{"compound": "rhombohedral Sr3La2Hf3CuSb7", "space_group": "R-3m, no. 166", "method": "ML-r²SCAN", "bulk resistivity at room temperature [micro-ohm cm]": 71}
{"compound": "trigonal Ti7V2Sn2C8", "space_group": "P-3m1, no. 164", "method": "ML-r²SCAN", "bulk resistivity at room temperature [micro-ohm cm]": 28.3}